# Properties predicted by machine learning

Q: What does ML-HSE06 give for the strontium titanium silver oxide SrTi5AgO11 (P-6m2, hexagonal)?
A: The predicted band gap is 0.00 eV.

Q: What does ML-r²SCAN+rVV10 with HSE06 band edges give for Pm-3m LaMg(111) on F-43m BN(110) (remark: this method failed a lab check)?
A: The Ec − EF at the interface is 2.46 eV.

Q: What does ML-r²SCAN+rVV10 give for melt-quenched amorphous Al-Zr-Hf-O-N (cation ratio Al:Zr:Hf = 56:26:18, N/(N+O) = 0.22) (remark: a learned potential made the glass)?
A: The ρ is 5.27 g/cm3.

Task: estimate the ML-r2SCAN result for Tl3Ga9As4F24 (I-42m, tetragonal).
Answer: conduction-band effective mass 0.70 mₑ

Task: estimate the ML-r²SCAN+rVV10 with HSE06 band edges result for Mg incorporated on the Al sublattice in gallium aluminum antimonide GaAlSb2 (I-42d, tetragonal) (remark: further charges may be stable).
Answer: (0/−1) level relative to the valence band maximum 0.01 eV

Q: What does ML-r2SCAN give for melt-quenched amorphous Sn0.66Zn0.17Hf0.13Ge0.04Ox (remark: a learned potential made the glass)?
A: The static relative permittivity is 15.0.

Q: What does ML-r²SCAN+rVV10 give for Cs12(HF)(OH)6(SeH)4Te (Pm)?
A: The formation energy is -1.39 eV atom⁻¹.

Task: estimate the ML-r2SCAN result for the niobium sulfide Nb2S5 (Pnma, orthorhombic).
Answer: modulus of elasticity in shear 20.7 GPa

Task: estimate the ML-r²SCAN+rVV10 result for Ce (111) in contact with ε-TaN-type TaN (10−11) (remark: this method failed a lab check).
Answer: work of interfacial separation per unit area 3.29 J m⁻²

Q: What does ML-r²SCAN+rVV10 give for tetragonal TiAlN2 (001) [rock salt (100)] grown on hexagonal WSe2 (0001) (remark: this method failed a lab check)?
A: The interface separation energy is 0.91 J m⁻².

Task: estimate the ML-r2SCAN result for a (310) slab of intermetallic VMo (Pm-3m, cubic).
Answer: E_vac − EF 3.89 eV

Q: What does ML-r²SCAN+rVV10 give for Au(001) on CaMoO4(112) (scheelite structure) (remark: this method failed a lab check)?
A: The work of interfacial separation per unit area is 0.53 J m⁻².

Q: What does ML-r2SCAN give for the lanthanum bismuth sulfide LaBi6S4 (P-3m1, trigonal)?
A: The formation energy is -0.61 eV atom⁻¹.

Task: estimate the ML-r2SCAN result for a (210) slab of niobium silicide Nb3Si (Pm-3n, cubic).
Answer: E_vac − EF 4.01 eV

Task: estimate the ML-r²SCAN+rVV10 result for bilayer RhBr3 (remark: this method failed a lab check).
Answer: separation work 0.227 J m⁻²

Task: estimate the ML-r²SCAN with hybrid band edges result for amorphous B2O3 on SiGe (remark: a learned potential made the glass; this method failed a lab check).
Answer: conduction band offset (CBO, barrier for electrons) 4.17 eV

Task: estimate the ML-r²SCAN+rVV10 result for Sr6Mg2Mn2Hg3Te9S4 (I4, tetragonal).
Answer: mh 1.10 mₑ

Q: What does ML-r²SCAN+rVV10 give for CuPd(110) on NbC(110) (rock salt structure) (remark: this method failed a lab check)?
A: The work of interfacial separation per unit area is 3.75 J m⁻².

Q: What does ML-r²SCAN with HSE06's shift give for amorphous Ca78Ga22 oxynitride with 23% N (remark: a learned potential made the glass; this method failed a lab check)?
A: The predicted Eg (Tauc) is 3.09 eV.

Q: What does ML-r2SCAN give for intermetallic Fe5Cu4 (I4/mmm, tetragonal)?
A: The predicted band gap is 0.00 eV.

Q: What does ML-HSE06 with spin–orbit coupling give for the In0.25Ga0.75As0.0625P0.9375–AlP heterointerface on GaAs(001) (remark: this method failed a lab check)?
A: The CBO (second layer relative to the first layer) is -0.55 eV.

Q: What does ML-r²SCAN+rVV10 with HSE06 band edges give for P63/mmc SrCuAs(0001) on Fd-3m Si(111), fit 2?
A: The VBO (film relative to the substrate) is 0.65 eV.

Task: estimate the ML-r2SCAN result for KZnGeSb (P2_12_12_1, orthorhombic).
Answer: formation energy -0.25 eV atom⁻¹

Task: estimate the ML-r2SCAN result for the barium zinc oxide BaZn2O3 (Cmc2_1, orthorhombic).
Answer: modulus of elasticity in shear 31.1 GPa